Rough figures, taken from calculations and perturbed at random

SiC (P63mc), Pt migration by the interstitial mechanism, 4H, charge 0
functional: approximate HSE06
E_mig within the (0 0 1) plane: 0.55 eV

Si (Fd-3m), Ar migration by the interstitial mechanism, diamond-cubic, charge 0
functional: approximate r²SCAN
three-dimensional migration energy: 1.67 eV

zincblende GaP, migration of the beryllium interstitial, doubly positive
functional: approximate r²SCAN
three-dimensional migration energy: 1.54 eV

rocksalt TiC, silver–vacancy pair moving on the titanium sublattice
functional: approximate r²SCAN
remark: The search reached its limit of time before it had tried every likely hop, so a lower path is likelier than usual; The C atoms round a vacancy of Ti can bond to each other in many ways, of which a search meets only some
three-dimensional migration energy: 5.97 eV

hcp Co, migration of the boron interstitial
functional: approximate r²SCAN
E_mig within the (0 0 1) plane: 0.62 eV

α-quartz GeO₂, migration of the iron interstitial, triply positive, unpaired electrons: 5
functional: approximate HSE06
migration barrier along [0 0 1]: 0.7 eV

C54 TiSi₂, migration of the boron interstitial
functional: approximate r²SCAN
migration barrier along [1 1 0]: 2.02 eV

β-Si₃N₄, migration of the antimony interstitial, singly positive
functional: approximate HSE06
migration barrier along [0 0 1]: 0.19 eV

bulk 2H-MoS₂, migration of the zirconium interstitial, net charge 0
functional: approximate HSE06
remark: In r2SCAN a form with the displaced host atom further from the guest, or the host further rearranged, lies up to 0.3 eV below the lowest compact form
E_mig within the (0 0 1) plane: 1.09 eV

fluorite-type CaF₂, migration of the sulfur interstitial, doubly positive
functional: approximate r²SCAN
three-dimensional migration energy: 1.06 eV

zincblende ZnTe, migration of the indium interstitial, triply positive
functional: approximate r²SCAN
remark: In r2SCAN a form with the displaced host atom further from the guest, or the host further rearranged, lies up to 0.9 eV below the lowest compact form
three-dimensional migration energy: 0.63 eV

hcp Ru, magnesium–vacancy pair moving on the ruthenium sublattice
functional: approximate r²SCAN
three-dimensional migration energy: 2.35 eV

rutile SnO₂, migration of the tungsten interstitial, triply positive, unpaired electrons: 1
functional: approximate r²SCAN
remark: r2SCAN's barrier changed by +0.36 eV from the smaller supercell to the larger, so it may not be converged in the cell's size; In r2SCAN, at the lowest form, a mostly filled level lies 0.40 eV above the host's conduction edge, so with that method's gap the defect may not hold this charge there
E_mig within the (0 0 1) plane: 1.78 eV

fcc Rh, aluminum–vacancy pair moving on the rhodium sublattice
functional: approximate r²SCAN
three-dimensional migration energy: 1.64 eV

fluorite-type NiSi₂, phosphorus–vacancy pair moving on the silicon sublattice
functional: approximate r²SCAN
three-dimensional migration energy: 2.08 eV

zincblende InP, aluminum–vacancy pair moving on the indium sublattice, triply negative
functional: approximate r²SCAN
three-dimensional migration energy: 2.62 eV

diamond-cubic C, migration of the antimony interstitial, net charge 0, unpaired electrons: 1
functional: approximate HSE06
three-dimensional migration energy: 5.51 eV

bixbyite In₂O₃, migration of the tungsten interstitial, net charge +6
functional: approximate r²SCAN
remark: r2SCAN's barrier changed by -1.14 eV from the smaller supercell to the larger, so it may not be converged in the cell's size; In r2SCAN a form with the displaced host atom further from the guest, or the host further rearranged, lies up to 1.2 eV below the lowest compact form
three-dimensional migration energy: 2.46 eV

zincblende BN, aluminum–vacancy pair moving on the boron sublattice, triply negative
functional: approximate r²SCAN
three-dimensional migration energy: 3.18 eV

zincblende ZnS, migration of the ruthenium interstitial, doubly positive
functional: approximate r²SCAN
remark: If the spin changes on the way, to 2 unpaired electrons, the barrier in r2SCAN in the smaller cell could be as low as 1.80 eV; If the spin changes on the way, to 4 unpaired electrons, the barrier in r2SCAN could be as low as 1.71 eV; If the spin changes on the way, to 4 unpaired electrons, the barrier in HSE06 could be as low as 1.87 eV
three-dimensional migration energy: 2.32 eV

bixbyite Y₂O₃, migration of the germanium interstitial, net charge 0
functional: approximate HSE06
three-dimensional migration energy: 1.21 eV

LiTaO3 (R3c), La migration by the interstitial mechanism, rhombohedral, charge +3
functional: approximate r²SCAN
E_mig within the (0 0 1) plane: 4.86 eV

rhombohedral YOF, silicon–vacancy pair moving on the yttrium sublattice, doubly negative
functional: approximate r²SCAN
E_mig within the (0 0 1) plane: 3.37 eV